Surrogate-model predictions:

ML-G0W0 with spin-orbit coupling gives monoclinic Ba2Hg2Se3Te [C2] a predicted band gap of 1.99 eV.

ML-HSE gives monoclinic Ge3Sc8SiTe4 [P2/c] a predicted band gap of 0.00 eV.

an ML model of an optimally tuned hybrid with spin-orbit coupling gives monoclinic C3NiO8 [Pc] a predicted band gap of 4.79 eV.

ML-HSE predicts that C28H32O4S2 [P-1] has a predicted band gap of 4.24 eV.

ML-DD-RSH-CAM with spin-orbit coupling predicts that tetragonal Ba2In2Se5 (barium indium selenide) [I41/a] has a predicted band gap of 2.81 eV.

ML-HSE gives tetragonal La28Re7Ag2Cl38 (lanthanum rhenium silver chloride) [P-4m2] a predicted band gap of 0.00 eV.

ML-HSE gives RbAl3Tl2W6O24 [P21] a predicted band gap of 4.83 eV.

ML-HSE gives orthorhombic GeSc4Se3 [Cmmm] a predicted band gap of 0.00 eV.

ML-PBE0 predicts that rhombohedral Tl3InCo6O12 (thallium indium cobalt oxide) [R3c] has a predicted band gap of 3.16 eV.

ML-HSE predicts that tetragonal intermetallic IrCuAl2 [P4/mmm] has a predicted band gap of 0.00 eV.

ML-HSE predicts that Na3LaMn3O3(TaO4)3 [P63/m] has a predicted band gap of 2.65 eV.

ML-HSE gives NaCdAlTe3 [C2221] a predicted band gap of 2.45 eV.

ML-HSE gives argyrodite ClLi6O5P a predicted band gap of 7.19 eV.

ML-HSE gives orthorhombic CsCdBr3 (cesium cadmium bromide) [Pnma] a predicted band gap of 4.03 eV.

ML-DD-r2SCANH with spin-orbit coupling predicts that orthorhombic BaO13SrTa2Y4 [Pmc21] has a predicted band gap of 6.28 eV.

ML-G0W0 with spin-orbit coupling gives orthorhombic MgSc2S4 (magnesium scandium sulfide) [Cmc21] a predicted band gap of 2.60 eV.